Machine-learning estimates, not calculations

ML-predicted HSE06 gives a complex of an As_Si substitution and Co in place of one Si atom in 4H-SiC (remark: shallow levels aren't counted) a transition level above valence band (+1/0) of 0.79 eV. ML-HSE06 gives La on W's site next to interstitial O in bulk 2H-WSe2 (remark: shallow levels aren't counted) a 0/-1 charge-state transition energy above the VBM of 0.5 eV. surrogate HSE06 predicts that C migration by the vacancy mechanism in ZrO2 (P42/nmc) (tetragonal, on O's site, paired with a vacancy of O, charge -2) has a migration barrier of 2.72 eV. ML-predicted HSE06 predicts that Be on Si's site next to Sn on Si's site in α-quartz SiO2 has a pair binding energy at total charge 0 of 0.82 eV. ML-estimated r2SCAN gives Nb interstitial, q = +5 in bixbyite In2O3 a migration barrier of 1.65 eV. ML-predicted HSE06 predicts that Be substituting for In immediately neighbouring an extra Be atom between lattice sites in zinc-blende InP (F-43m) has a binding energy for Be_In(-1) + Be_i(+2) → Be_In–Be_i(+1) of 1.15 eV. surrogate HSE06 predicts that the Fe_i defect in the first coordination shell of the Ga-on-Sn substitution in cassiterite (SnO2) has a binding energy evaluated at the conduction band's bottom of 0.76 eV. estimated HSE06 predicts that germanium replacing an yttrium atom paired with tungsten in place of one yttrium atom in cubic Y2O3 has a binding energy associated with Ge_Y(-2) + W_Y(-1) → Ge_Y–W_Y(-3) of 0.88 eV. ML-predicted r2SCAN gives migration of interstitial helium in Ga2O3 (C2/m) (β-phase, charge +2) a diffusion barrier of 0.91 eV. ML-HSE06 gives Bi occupying one C site and substitutional Al on the C site on neighbouring sites in C (Fd-3m) a binding energy (attraction positive) for Al_C(0) + Bi_C(+1) → Al_C–Bi_C(+1) of 1.79 eV. surrogate HSE06 gives B occupying one Ga site in the first coordination shell of one Ta atom in place of a host Ga atom in α-GaN (remark: shallow levels aren't counted) a +2/+1 level relative to the VBM of 2.51 eV. ML-HSE06 predicts that interstitial selenium diffusion in HfO2 (P21/c) (monoclinic, charge -2) has a migration barrier of 2 eV. ML-estimated r2SCAN predicts that Ge_i in charge state +2 in hafnon, HfSiO4 has a rate-limiting migration barrier of 0.66 eV. estimated HSE06 gives the 1NN complex of a single Ti atom replacing Al with La at a site normally held by Al in wurtzite AlN (P63mc) (remark: shallow levels aren't counted) a 0/-1 level below the conduction band minimum of 0.73 eV. ML-predicted HSE06 gives lanthanum in place of one aluminum atom paired with a P_O substitution in α-Al2O3 (R-3c) a binding energy (positive if they attract) (La_Al(0) + P_O(+1) → La_Al–P_O(+1)) of 1.11 eV. ML-estimated HSE06 predicts that a nearest-neighbor pair of a Co atom at an interstitial site and Bi replacing a Si atom in diamond cubic Si (Fd-3m) has a binding energy (positive if they attract) (Bi_Si(+1) + Co_i(0) → Bi_Si–Co_i(+1)) of -0.03 eV. estimated HSE06 gives substitutional N on the B sublattice next to Si in place of one N atom in bulk hexagonal BN (remark: shallow levels aren't counted) a ε(+3/+2) measured down from the conduction band edge of 5.54 eV. ML-estimated HSE06 gives a single Sc atom replacing Mg with a single Sn atom replacing Mg as its nearest neighbour in rock-salt MgO (remark: shallow levels aren't counted) a position of the 0/-1 level above the VBM of 6.17 eV. ML-predicted HSE06 predicts that the Si_O-Ti_Zn pair in crystalline InGaZnO4, with Ga and Zn ordered in rows (remark: shallow levels aren't counted) has a +4/+2 level relative to the VBM of 1.17 eV. estimated HSE06 predicts that an extra Li atom between lattice sites adjacent to F substituting for Si in zinc-blende SiGe (F-43m) (an ordered alloy) (remark: shallow levels aren't counted) has a (+2/+1) level measured from the valence band maximum of 0.29 eV. surrogate HSE06 gives vacancy-mediated Mn_Ge (V_Ge partner), q = +1 in germanium a migration barrier of 1.17 eV. ML-estimated HSE06 gives Cl on Te's site next to interstitial vanadium (V, which isn't a vacancy) in zinc-blende CdTe (F-43m) an E_b (neutral pair from neutral constituents, energy released on pairing) of 0.39 eV. surrogate HSE06 predicts that a complex of lanthanum at a molybdenum site and rhenium substituting for molybdenum in molybdenite (MoS2) (P63/mmc) has a binding energy associated with La_Mo(-1) + Re_Mo(+1) → La_Mo–Re_Mo(0) of 0.53 eV. estimated HSE06 predicts that a single Li interstitial directly beside a vacant O site in anatase TiO2 has a binding energy (positive if they attract) (between neutral defects) of -0.13 eV.